Rough figures, taken from calculations and perturbed at random.

In the case of substitutional Sb on the As site at the Al$_{0.25}$Ga$_{0.75}$As/GaAs(001) interface (1.56×10¹⁴ per cm²), the E$_{seg}$ (relative to bulk Al$_{0.25}$Ga$_{0.75}$As) from approximate r2SCAN meta-GGA is -0.05 eV.
Estimated binding energy (Mg$_{Ga}$′ + V$_{Ga}^{×}$ ⇌ (Mg$_{Ga}$-V$_{Ga}$)′, energy released on pairing) for a nearest-neighbor Mg$_{Ga}$–V$_{Ga}$ pair in beta-gallium sesquioxide (remark: Mg_Ga–v_Ga(-1) has rearranged away from the named sites; Mg_Ga–v_Ga can rearrange into a lower defect; v_Ga can rearrange into a lower defect) (approximate PBE0): 0.01 eV.
In the approximate r²SCAN with HSE06 band edges description of a HfNi$_2$Ga/CdS(0001) Schottky junction (remark: this method failed its lab check), the Schottky barrier height for electrons is -0.66 eV.
Approximate PBE0 puts the (2−/0) defect level below the bottom of the conduction band for C on O's site next to S on O's site in β-Ga2O3 (C2/m) (remark: at or just beyond a band edge in HSE06) at 0.22 eV.
In the case of the cubic GeTe(110)/ferroelectric orthorhombic ZrO$_2$(110) heterojunction, the valence band offset (GeTe relative to ZrO$_2$) from approximate r²SCAN+rVV10 with HSE06 band edges is about 3.59 eV.
For I in Ta at 650 K, the ΔG$_{seg}$ at grain boundaries at the approximate r2SCAN meta-GGA level of theory is about -1.41 eV.
What does approximate HSE06 hybrid DFT give for the binding energy (N$_{O}^{••••}$ + V$_{Zn}^{•}$ ⇌ (N$_{O}$-V$_{Zn}$)$^{•••••}$, energy released on pairing) of a nearest-neighbor N$_{O}$–V$_{Zn}$ pair in InGaZnO$_4$ (indium gallium zinc oxide) (P2/m, No. 10, an ordered alloy) (remark: the host may rearrange around N_O–v_Zn(+5); N_O–v_Zn(+5) may not be converged; N_O–v_Zn can rearrange into a lower defect; N_O(+4) may not be converged; the host may rearrange around v_Zn(+1); a lower state of v_Zn(+1) may be missing)? about 3.6 eV.
The approximate r2SCAN meta-GGA result for the E$_{seg}$ per defect of the Cu Σ11(113) GB with B and H co-segregated to interstitial sites 1 and 2 respectively is about -0.42 eV.
Modelling a nearest-neighbor Si$_{Al}$–V$_{N}$ pair in wurtzite aluminium nitride with approximate HSE06 hybrid DFT, one finds that the (0/1+) defect level above the top of the valence band is about 3.8 eV.
The approximate r2SCAN meta-GGA value of the (1−/0) defect level above the top of the valence band for a nearest-neighbor Au$_{Si}$–Fe$_{i}$ pair in diamond cubic elemental silicon is 0.5 eV.
With exchange and correlation described by approximate HSE06 hybrid DFT, the binding energy (Mo$_{W}^{×}$ + V$_{S}^{×}$ ⇌ (Mo$_{W}$-V$_{S}$)$^{×}$, energy released on pairing) for a nearest-neighbor Mo$_{W}$–V$_{S}$ pair in 2H-tungsten(IV) sulfide is 0.02 eV.
Modelling a nearest-neighbor V$_{O}$–V$_{Sn}$ pair in romarchite (tin(II) oxide) with approximate HSE06 hybrid DFT, one finds that the binding energy (V$_{O}^{••}$ + V$_{Sn}$′′ ⇌ (V$_{O}$-V$_{Sn}$)$^{×}$, energy released on pairing) is about 1.64 eV.
The approximate r²SCAN+rVV10 functional places the work of separation W$_{sep}$ for a film of trigonal Ni$_2$In$_3$(01$\bar{1}$1) on ε-Cu$_{15}$Si$_4$(100) at 2.1 J/m^2.
